ML-HSE06 + spin-orbit coupling predicts that In0.0625Ga0.9375As0.625Sb0.375/In0.1875Ga0.8125As0.375Sb0.625 on InP(001) (remark: this method failed a lab check) has a conduction band lineup (In0.1875Ga0.8125As0.375Sb0.625 measured from In0.0625Ga0.9375As0.625Sb0.375) of 0.11 eV.
an ML model of a learned potential predicts that amorphous Sb70Mg17Sc13 oxynitride with 31% N has a density (d) of 4.88 g cm⁻³.